Machine-learning estimates, not calculations

## c-BN, Ge in place of one B atom next to a V_B vacancy
surrogate HSE06 results
binding energy (positive if they attract) (Ge_B(+1) + v_B(0) → Ge_B–v_B(+1)): 0.73 eV